## RhPtSi [F-43m]
ML-r2SCAN results
transverse sound velocity: 2.67 km/s

## RhSbSe3 [Pnma]
ML-HSE06, of the electrons alone, at long wavelengths results
birefringence δ: 0.552

## Al11TlMg17 [Cm, no. 8]
ML-r2SCAN results
energy width ΔE of the hyperbolic window: 0.000 eV

## Sn(100) deposited on monoclinic MoO2(10-1), coincidence cell 4
ML-r2SCAN+rVV10 results
contact potential difference: -0.91 eV